| Compound | Symmetry | Method | Interband ε$_2$ at 0.5 eV |
|---|---|---|---|
| HfTa$_3$N$_4$ | Pm$\bar{3}$m, cubic | ML-r2SCAN | 57 |